These calculated values have been blurred a little, so none is exact

When Nb at a site normally held by Mo adjacent to one F atom in place of a host S atom in 2H-MoS2 is calculated with approximate HSE06, the reaction energy gain for F_S(+1) + Nb_Mo(-1) → F_S–Nb_Mo(0) is 0.95 eV.
We ran approximate HSE06 on the nearest-neighbour configuration of a single Sn atom replacing In and a single O interstitial in bixbyite In2O3 [Ia-3] and found that its neutral binding energy is 0.17 eV.
We ran approximate HSE06 on the interstitial Ni atom in charge state 0 in HfO2 (polar orthorhombic) and found that its rate-limiting migration barrier (along [0 0 1]) is 0.94 eV.
When one B atom in place of a host Al atom and an interstitial N atom side by side in wurtzite AlN [P63mc] is calculated with approximate HSE06, the energy of the +3/+2 transition below the conduction band bottom is 5.43 eV.
We ran approximate HSE06 on a H atom at an interstitial site beside a H atom at an interstitial site in ZrSiO4 [I41/amd] and found that its association energy for H_i(+1) + H_i(+1) → H_i–H_i(+2) is -0.09 eV.
When vacancy-mediated Se diffusion in InP [F-43m] (zinc-blende, on P's site, paired with a vacancy of P, charge 0) is calculated with approximate HSE06, the activation energy for migration (in all three dimensions) is 2.49 eV.
We ran approximate HSE06 on Zn replacing an Al atom paired with the Al vacancy in sapphire (Al2O3) (remark: Zn_Al–v_Al can rearrange into a lower defect; v_Al can rearrange into a lower defect) and found that its binding energy of the -2 complex is 0.04 eV.
We ran approximate HSE06 on oxygen in place of one carbon atom beside germanium replacing a silicon atom in 4H-SiC and found that its binding energy (positive if they attract) (Fermi level at the conduction band's bottom) is 0.37 eV.
When Au on Si's site next to N on Si's site in diamond cubic Si [Fd-3m] is calculated with approximate HSE06, the binding energy for E_F pinned at mid-gap is 2.13 eV.
When a single Cl atom replacing O directly beside the Cu-on-Zn substitution in wurtzite ZnO is calculated with approximate HSE06, the E(+1/0) − E_VBM is 2.02 eV.
We ran approximate HSE06 on Al on Zr's site next to a vacancy of O in Hf0.5Zr0.5O2 in hafnia's polar orthorhombic form, with Hf and Zr in alternate (001) planes and found that its +1/0 thermodynamic level (from VBM) is 3.71 eV.
We ran approximate r2SCAN on Sb migration by the interstitial mechanism in GaP [F-43m] (zinc-blende, charge -1) and found that its diffusion barrier (in all three dimensions) is 1.78 eV.